ML estimates for known or invented materials

Task: estimate the ML-r2SCANh result for SrMg2P2 (P21212).
Answer: static k value 13.2

Q: What does ML-r2SCAN+U+rVV10, with HSE06's ε∞ give for CuSO4 (copper sulfate) (P-42m, no. 111)?
A: The static k value is 6.7.

Task: estimate the ML-r²SCAN result for MgSrSb2O7 (Immm).
Answer: static k value 13.6

Task: estimate the ML-r²SCAN result for titanium tin oxide (TiSn7O16) (R-3, no. 148).
Answer: static k value 15.8

Task: estimate the ML-r²SCAN result for Ca3Si2As6P2 (I4/mcm, no. 140).
Answer: static k value 17.4

Task: estimate the ML-r²SCAN result for scandium indium bismuth oxide (Sc2In2Bi2O9) (P-4, no. 81).
Answer: static k value 23.7

Q: What does ML-r2SCAN and r2SCAN+rVV10 give for rubidium cadmium zinc sulfide (Rb2CdZn2S4) (C2/m, no. 12)?
A: The static k value is 11.5.

Q: What does ML-r2SCAN+U and HSE06 give for CsW(PO4)2 (C2/m, no. 12)?
A: The static k value is 8.6.

Task: estimate the ML-r2SCAN+U and HSE06 result for Mg4Zn3Cu12O13 (Cc).
Answer: static k value 8.8

Q: What does ML-r2SCAN0 give for strontium lutetium bismuth oxide (Sr12Lu23BiO48) (Cm, no. 8)?
A: The static k value is 13.5.

Q: What does ML-r2SCAN0 give for ZrCdGaPO7 (P21/c, no. 14)?
A: The static k value is 13.3.

Task: estimate the ML-HSE06 result for ZnTi3O7 (Cc).
Answer: static k value 42.5

Q: What does ML-r²SCAN give for tantalum indium gallium selenide (Ta2InGaSe4) (I-4, no. 82)?
A: The static k value is 24.5.

Task: estimate the ML-r2SCAN and r2SCAN+rVV10 result for NbTl3CoWSe7 (P21).
Answer: static k value 20.7

Q: What does ML-r2SCAN and r2SCAN+rVV10 give for PdSe2O5 (C2/c, no. 15)?
A: The static k value is 7.0.

Q: What does ML-r²SCAN give for Na8GdAgSn2S10 (P-31c, no. 163)?
A: The static k value is 11.5.

Q: What does ML-r²SCAN give for LiPGe2S4 (I-4, no. 82)?
A: The static k value is 10.8.

Q: What does ML-r2SCAN and r2SCAN+rVV10 give for SO2ClF (Pca21, no. 29)?
A: The static k value is 3.62.

Q: What does ML-HSEsol give for GaTeI7 (Pc)?
A: The static k value is 9.3.

Task: estimate the ML-r²SCAN result for YBi2O4Br (P4/mmm, no. 123).
Answer: static k value 23.7

Q: What does ML-r2SCAN+U and HSE06 give for cesium barium plutonium oxide (Cs2BaPu2O7) (Pc, no. 7)?
A: The static k value is 15.5.

Task: estimate the ML-r²SCAN result for calcium zirconium tantalum oxide (Ca3Zr2Ta2O12) (P-1, no. 2).
Answer: static k value 47.6

Q: What does ML-r²SCAN give for NpPa7Ir8S32 (Pmm2)?
A: The static k value is 20.8.

Q: What does ML-r²SCAN give for gadolinium strontium copper oxide (Gd2SrCuO4) (P-6m2, no. 187)?
A: The static k value is 13.6.